Task: estimate the ML-r2SCAN result for the (20-1) surface of monoclinic Zr5Ir3 in C2/c.
Answer: work function 3.71 eV

Q: What does ML-r²SCAN+rVV10 give for a hexagonal CdS(0001)B/tetragonal MgGeP2(001) stack (remark: this method failed a lab check)?
A: The work of separation is 1.83 J/m².

Task: estimate the ML-r2SCAN result for the a-HfSiO4/La3Zr interface (remark: a learned potential made the glass).
Answer: unrelaxed work of separation 2.77 J/m²

Task: estimate the ML-r2SCAN result for the neutral Ca vacancy (V_Ca) in orthorhombic calcium zirconium oxide in Pnma (calcium-rich environment).
Answer: formation energy 10.08 eV

Task: estimate the ML-r²SCAN+rVV10 result for monoclinic Cs2UGaBiS6 in Cm.
Answer: formation energy -1.28 eV per atom

Q: What does ML-r2SCAN give for the (20-21) surface of Si4SnN3 in P63/mmc?
A: The surface energy is 1.22 J/m².

Q: What does ML-HSE06 give for a Co atom occupying a Gd lattice site (Co_Gd) in rhombohedral Rb2GdYS4 in R-3m (remark: further charges may be stable)?
A: The transition level above valence band (+1/0) is 0.27 eV.

Task: estimate the ML-r²SCAN+rVV10 result for the neutral Mg vacancy (V_Mg) in rhombohedral MgHgSe2 in R3m (magnesium-rich environment).
Answer: formation energy 4.72 eV

Task: estimate the ML-r²SCAN with HSE06 band edges result for the Ga vacancy (V_Ga) in tetragonal Ca3Ga2O6 in I4/mmm (remark: further charges may be stable).
Answer: transition level above valence band (+1/0) 0.72 eV

Task: estimate the ML-HSE06 result for Ca3Ho2Zn6Pt2Au20 in P-3m1 (remark: 4f levels left out).
Answer: estimated band gap 0.00 eV

Task: estimate the ML-r²SCAN+rVV10 and PBEsol+U result for orthorhombic BaCuScTeS2 in Cmcm.
Answer: electronic permittivity 8.7

Task: estimate the ML-HSE06 result for triclinic C18H15Cl3O2 in P-1.
Answer: electronic permittivity 2.86